Approximate values from a learned model for known or invented materials (not calculations).

When amorphous As83Al10Mg7 oxynitride with 26% N is calculated with an ML model of a learned potential, the dens. is 3.9 g/cc.
We ran an ML model of a learned potential on amorphous silicon scandium magnesium aluminum oxynitride (Si0.59Sc0.15Mg0.16Al0.1O1.184N0.354) and found that its dens. is 2.8 g/cc.
We ran an ML model of a learned potential on a-Al0.44Ta0.28La0.28O1.78 and found that its dens. is 5.8 g/cc.
We ran an ML model of a learned potential on a-Ge0.62Y0.32Al0.06O1.81 and found that its dens. is 4.1 g/cc.
When a-Se0.43Te0.41Ge0.13Si0.03 is calculated with an ML model of a learned potential, the dens. is 4.7 g/cc.
We ran an ML model of a learned potential on a-Al0.52Sr0.34Si0.14O1.4 and found that its dens. is 3.4 g/cc.
When a-S0.68Ge0.17Sb0.08Te0.07 is calculated with an ML model of a learned potential, the dens. is 3.0 g/cc.
We ran an ML model of a learned potential on a-Si0.67Mg0.33O1.67 and found that its dens. is 2.4 g/cc.
When amorphous As72Ge6S22 is calculated with an ML model of a learned potential, the dens. is 4.1 g/cc.
When a-Si0.65Y0.25Ta0.1O1.93 is calculated with an ML model of a learned potential, the dens. is 3.5 g/cc.
When amorphous silicon yttrium titanium oxynitride (Si0.78Y0.16Ti0.06O1.213N0.472) is calculated with an ML model of a learned potential, the dens. is 3.0 g/cc.
We ran an ML model of a learned potential on a-Si0.68Y0.29Al0.03O1.84 and found that its dens. is 3.1 g/cc.